Learned estimates of DFT results for known or invented materials:

Calculations on Ti3AlPd6Pt5Rh (R-3m) with ML-DFT (r2SCAN) yield a plasma energy of 3.06 eV.